Estimates, from a fitted model

# ML-estimated smallest direct gap [eV]; ML-estimated ion-clamped dielectric constant; ML-estimated total thermal conductivity [W/(cm K)]; ML-estimated formation enthalpy [eV/atom]; ML-estimated energy gap [electronvolts]
NiScS2, 0.9, 11.8, 0.0386, -1.46, 0.61
Ho2CuO6, 1.8, 5.4, 0.0358, -2.36, 1.73
Ag3Pr2NaTe5, 1.3, 9.5, 0.0059, -0.98, 1.12
AgMn0.94Sn0.06O2, 1.7, 6.5, 0.0235, -1.37, 1.81
Rb2BaNb2S11, 2.4, 5.1, 0.0084, -1.12, 2.08
Rb2AgSbSe2Br4, 2.2, 5.0, 0.00342, -0.98, 2.03
HgYb2S4, 1.4, 6.1, 0.0157, -1.57, 2.12
La0.38Bi1.62S3, 1.3, 12.7, 0.0064, -0.70, 0.87
InP3I3N3Cl6, 3.2, 3.84, 0.0098, -0.60, 2.74
Ce3N4, 1.2, 10.6, 0.0456, -1.65, 1.47
In2Li2SeS3, 3.4, 4.64, 0.0386, -1.08, 3.22
Cs2OsCl6, 1.4, 3.34, 0.0075, -1.49, 1.73
Ta2Ba3Se8, 1.1, 8.3, 0.0053, -1.56, 1.29
Ag2CsF3, 3.8, 2.64, 0.00471, -1.68, 3.66
Sb4Te4PbS3, 0.41, 26.9, 0.0067, -0.23, 0.49
IrGe3As3, 1.1, 18.8, 0.055, -0.34, 0.83
Ni2Ca3ClO4F, 3.7, 3.62, 0.0321, -2.62, 2.98